Output of a DFT surrogate for known or invented materials (not calculations):

[ML-r²SCAN] LuIrO4 (010) in Cmc21: electron work function = 5.87 eV